GaGeO<sub>3</sub> (Cc, monoclinic) / ML-HSE / estimated least direct gap: 4.02 eV
Na<sub>4</sub>Sr<sub>2</sub>Fe<sub>4</sub>Rh<sub>2</sub>O<sub>13</sub> (P2<sub>1</sub>, monoclinic) / ML-r2SCAN+U shifted to the HSE06 gap / efficiency of an ideal solar cell 0.5 μm thick by direct absorption: 4.2 %
TlSbTe<sub>4</sub> (C2/m, monoclinic) / ML-r2SCAN+rVV10 / volume: 32.0 Å³/atom
K<sub>3</sub>Ag<sub>3</sub>P<sub>2</sub>S<sub>8</sub> (C2, monoclinic) / ML-r2SCAN+rVV10 / distance to the next conduction band: 0.57 eV
lanthanum gallium oxide La<sub>4</sub>Ga<sub>2</sub>O (C2/m, monoclinic) / ML-r²SCAN / states at Fermi level: 0.69 per eV per atom
GaMnSr2Te5 (P1, triclinic) / ML-r²SCAN / transverse sound speed: 1.60 km/s
calcium gallium tantalum oxide Ca<sub>4</sub>GaTaO<sub>8</sub> (Cmmm, orthorhombic) / ML-r²SCAN / vibrational free energy (200 K): 47.8 meV/atom
TiTcSi<sub>2</sub>As<sub>2</sub> (P4mm, tetragonal) / ML-r²SCAN / permittivity at 633 nm (ε2): 16.9